Surrogate-model predictions

{"compound": "CoAl(110) on Ti2N(101) (anti-rutile structure)", "method": "surrogate r2SCAN+rVV10", "remark": "this method has passed no lab check, and failed one on pairs that react", "ideal work of separation [J m-2]": 3.11}